Surrogate-model predictions

[ML-estimated hybrid DFT (HSE06)] ordered Hf0.5Zr0.5O2 [Pc, monoclinic], substitutional Al on the Hf site next to interstitial Cu, chemically ordered alloy: binding energy for Al_Hf^- + Cu_i^+ → (Al_Hf-Cu_i)^0 (positive if bound) = 0.9 eV
[ML-estimated DFT (r2SCAN)] corundum Al2O3, vacancy-mediated Ni diffusion on the Al sublattice, charge state -2: migration barrier = 2.48 eV
[ML-predicted hybrid DFT (HSE06)] 4H-SiC, substitutional Ag on the Si site next to substitutional Al on the Si site: binding energy for EF at the CBM (positive if bound) = -1.29 eV
[ML-predicted hybrid DFT (HSE06)] CuAu-I ordered In0.5Ga0.5As [P-4m2, tetragonal], substitutional W on the Ga site next to interstitial H, chemically ordered alloy: binding energy for W_Ga^+ + H_i^+ + 2 e⁻ → (W_Ga-H_i)^0 (positive if bound) = 0.16 eV
[surrogate hybrid DFT (HSE06)] diamond (C), Ge–vacancy pair: binding energy for EF at midgap (positive if bound) = 6.71 eV
[ML-predicted hybrid DFT (HSE06)] zinc-blende ZnSe [F-43m, cubic], substitutional Cd on the Zn site next to interstitial F: binding energy for EF at the CBM (positive if bound) = 0.1 eV
[ML-estimated hybrid DFT (HSE06)] wurtzite GaN [P63mc, hexagonal], substitutional Ag on the Ga site next to substitutional Hf on the Ga site: binding energy for neutral pair from neutral constituents (positive if bound) = 2.94 eV
[estimated DFT (r2SCAN)] monoclinic HfO2, diffusion of interstitial W, charge state +4: migration barrier = 2.67 eV